In place of calculations or measurements, all entries below give a machine-learned model's estimate of what the named method would yield. Some random noise has been added.

Entry for Pt at an interstitial site as a nearest neighbour of the Zn_Ge substitutional defect in SiGe, ordered as zinc blende (the real alloy is random): estimated HSE06 pair binding energy (neutral charge states, negative if unbound) = 1.69 eV.
When an interstitial Ta atom held at a vacancy with three B on neighbouring lattice sites in Si is treated with estimated HSE06, the trap binding energy (last interstitial only, all species neutral, positive if trapped) is 4.5 eV.
Next is the complex formed when a single Hf interstitial joins a vacant site bordered by one Te in substitutional positions in silicon, where estimated HSE06 puts the interstitial trapping energy (energy before capture minus energy after, neutral charge states throughout) at 3.0 eV.
For the neutral-pair binding energy (positive when the pair is more stable than its separate neutral parts) for Ba substituting for Ge immediately neighbouring Mn at an interstitial site in germanium, the estimated HSE06 value is 2.5 eV.
The estimated HSE06 result for the binding energy (separated minus paired, all defects neutral) of Ag at a site normally held by Si with Na substituting for Ge as its nearest neighbour in SiGe, ordered as zinc blende (the real alloy is random) is about 1.9 eV.
The estimated HSE06 value of the binding energy (cost of moving the two defects far apart, all species neutral) for a complex of the Be-on-Si substitution and the Mg-on-Ge substitution at nearest-neighbour separation in SiGe is 0.9 eV.
This section concerns silicon containing an interstitial N atom attached to a dopant-vacancy complex of composition ZnV, whose attachment energy (one extra neutral interstitial joining a neutral cluster, positive if bound) in estimated HSE06 is 4.4 eV.
The predicted pair binding strength (energy by which the neutral pair lies below its separate neutral constituents) for Li on a host lattice site and an extra Co atom between lattice sites on neighbouring sites in Si (Fd-3m), using estimated HSE06, is 2.52 eV.
Turning to the B interstitial as a nearest neighbour of Co on the Ge sublattice in SiGe (remark: all defects neutral), the estimated HSE06 binding energy amounts to 3.3 eV.
The short answer is that the estimated HSE06 total cluster binding energy for the vacancy-centred Se2BeV cluster in Ge (remark: all defects neutral) is about 5.3 eV.
Within estimated HSE06, the binding energy (energy released when two neutral defects form a neutral pair) for the nearest-neighbour pair of Zr on the Si sublattice and a single Se atom replacing Ge in SiGe (F-43m) comes to 1.7 eV.
Result for Sn substituting for Si adjacent to substitutional Sr on the Ge site in SiGe, estimated HSE06 level, neutral complex binding energy: 0.8 eV.
System: a single Ag interstitial trapped by a monovacancy with three Ga substituted in its first shell in Si; functional: estimated HSE06; interstitial detachment energy (cost of moving the added interstitial far from the cluster, all species neutral): 3.6 eV.
